{"compound": "Sr4La2Sc9Si12", "space_group": "P21/c", "system": "scandium–lanthanum anti-site defect pair, charge: 0", "method": "ML-r2SCAN meta-GGA", "close anti-site pair energy [eV]": 0.6}
{"compound": "Bi3Te2", "space_group": "R32", "system": "Bi and Te on each other's sites, charge: 0", "method": "ML-r2SCAN meta-GGA", "close anti-site pair energy [eV]": 0.0}
{"compound": "Ge3Ir", "space_group": "Pm-3n", "system": "germanium–iridium anti-site defect pair, charge: 0", "method": "ML-r2SCAN meta-GGA", "close anti-site pair energy [eV]": 2.0}
{"compound": "ScVO4 (scandium orthovanadate)", "space_group": "P2/c", "system": "vanadium–scandium anti-site defect pair, charge: 0", "method": "ML-r2SCAN meta-GGA", "close anti-site pair energy [eV]": 1.6}
{"compound": "perovskite yttrium orthoscandate", "system": "scandium–yttrium anti-site defect pair, charge: 0", "method": "ML-r2SCAN+U", "close anti-site pair energy [eV]": 1.5}
{"compound": "RaCaSiO4", "space_group": "Pnma", "system": "silicon–radium anti-site defect pair, charge: 0", "method": "ML-r2SCAN meta-GGA", "close anti-site pair energy [eV]": 7.4}
{"compound": "Rb2KHoF6", "space_group": "P21/c", "system": "potassium–rubidium anti-site defect pair, charge: 0", "method": "ML-r2SCAN meta-GGA", "close anti-site pair energy [eV]": 0.1}
{"compound": "VTe2 (vanadium(IV) telluride)", "space_group": "P63/mmc", "system": "tellurium–vanadium anti-site defect pair, charge: 0", "method": "ML-r2SCAN+rVV10", "close anti-site pair energy [eV]": 4.5}
{"compound": "BaSr2Cu", "space_group": "Cmcm", "system": "Sr and Cu on each other's sites, charge: 0", "method": "ML-r2SCAN meta-GGA", "close anti-site pair energy [eV]": 1.6}
{"compound": "Ag2MoO4 (silver(I) molybdate)", "space_group": "Cm", "system": "silver–oxygen anti-site defect pair, charge: 0", "method": "ML-r2SCAN meta-GGA", "close anti-site pair energy [eV]": 3.2}
{"compound": "B6P (boron subphosphide)", "space_group": "Cmcm", "system": "phosphorus–boron anti-site defect pair, charge: 0", "method": "ML-r2SCAN meta-GGA", "close anti-site pair energy [eV]": 3.3}
{"compound": "Mg3Bi2 (trimagnesium dibismuthide)", "space_group": "P-3m1", "system": "bismuth–magnesium anti-site defect pair, charge: 0", "method": "ML-r2SCAN+rVV10", "close anti-site pair energy [eV]": 3.3}
{"compound": "SrAg2F8", "space_group": "I422", "system": "silver–strontium anti-site defect pair, charge: 0", "method": "ML-r2SCAN meta-GGA", "close anti-site pair energy [eV]": 2.9}
{"compound": "Na4RaSb2", "space_group": "R-3m", "system": "radium–sodium anti-site defect pair, charge: 0", "method": "ML-r2SCAN+rVV10", "close anti-site pair energy [eV]": 1.0}
{"compound": "Al2GeO5", "space_group": "P-1", "system": "aluminum–germanium anti-site defect pair, charge: 0", "method": "ML-r2SCAN meta-GGA", "close anti-site pair energy [eV]": 1.0}
{"compound": "ZnIn2O4 (zinc indate)", "space_group": "Fd-3m", "system": "indium–zinc anti-site defect pair, charge: 0", "method": "ML-r2SCAN+U", "close anti-site pair energy [eV]": 0.3}
{"compound": "AlInO3", "space_group": "P21/m", "system": "aluminum–indium anti-site defect pair, charge: 0", "method": "ML-r2SCAN+U", "close anti-site pair energy [eV]": 0.9}
{"compound": "C2H3BF4LiN", "space_group": "P21/c", "system": "nitrogen–hydrogen anti-site defect pair, charge: 0", "method": "ML-r2SCAN+rVV10", "close anti-site pair energy [eV]": 0.8}
{"compound": "AgCu3F7", "space_group": "C2/m", "system": "silver–copper anti-site defect pair, charge: 0", "method": "ML-r2SCAN+U", "close anti-site pair energy [eV]": 0.8}
{"compound": "Mn2Ga2CN2", "space_group": "Pmm2", "system": "Mn and N on each other's sites, charge: 0", "method": "ML-r2SCAN meta-GGA", "close anti-site pair energy [eV]": 4.0}
{"compound": "CsCa2NH2", "space_group": "P-3m1", "system": "calcium–hydrogen anti-site defect pair, charge: 0", "method": "ML-r2SCAN meta-GGA", "close anti-site pair energy [eV]": 3.8}
{"compound": "zinc orthosilicate phase II", "system": "silicon–zinc anti-site defect pair, charge: 0", "method": "ML-r2SCAN meta-GGA", "close anti-site pair energy [eV]": 3.3}
{"compound": "Nb16Ga7SiC7", "space_group": "C2/m", "system": "niobium–gallium anti-site defect pair, charge: 0", "method": "ML-r2SCAN meta-GGA", "close anti-site pair energy [eV]": 3.0}
{"compound": "Fe7Co3Si4S6", "space_group": "P42/m", "system": "sulfur–silicon anti-site defect pair, charge: 0", "method": "ML-r2SCAN meta-GGA", "close anti-site pair energy [eV]": 2.1}
{"compound": "KCuHf2Se5", "space_group": "Cmcm", "system": "potassium–hafnium anti-site defect pair, charge: 0", "method": "ML-r2SCAN meta-GGA", "close anti-site pair energy [eV]": 2.9}
{"compound": "ZrTaSi", "space_group": "P4/nmm", "system": "tantalum–zirconium anti-site defect pair, charge: 0", "method": "ML-r2SCAN meta-GGA", "close anti-site pair energy [eV]": 1.2}
{"compound": "ZrPdCu", "space_group": "Cmcm", "system": "copper–palladium anti-site defect pair, charge: 0", "method": "ML-r2SCAN meta-GGA", "close anti-site pair energy [eV]": 0.5}
{"compound": "CdSnAs2 (cadmium tin diarsenide)", "space_group": "I-42d", "system": "cadmium–tin anti-site defect pair, charge: 0", "method": "ML-r2SCAN+rVV10", "close anti-site pair energy [eV]": 0.8}
{"compound": "Zn15Cu5Si8O28", "space_group": "Cm", "system": "Cu and Si on each other's sites, charge: 0", "method": "ML-r2SCAN meta-GGA", "close anti-site pair energy [eV]": 3.1}
{"compound": "CaPd2In", "space_group": "Fm-3m", "system": "indium–calcium anti-site defect pair, charge: 0", "method": "ML-r2SCAN meta-GGA", "close anti-site pair energy [eV]": 0.7}
{"compound": "Ta9B19N25", "space_group": "P3", "system": "Ta and B on each other's sites, charge: 0", "method": "ML-r2SCAN meta-GGA", "close anti-site pair energy [eV]": 3.2}
{"compound": "Sc2TiTa2S", "space_group": "P4/nmm", "system": "scandium–titanium anti-site defect pair, charge: 0", "method": "ML-r2SCAN meta-GGA", "close anti-site pair energy [eV]": 0.5}